Property summary for P-1 BPH2O5: ML-estimated high-frequency permittivity, 2.69.

Property summary for Ca<sub>4</sub>Ga<sub>6</sub>O<sub>12</sub>Te: ML-estimated high-frequency permittivity, 3.22.

Property summary for Al0.6208Ge0.0192In0.13Ga0.23N: ML-estimated high-frequency permittivity, 4.61.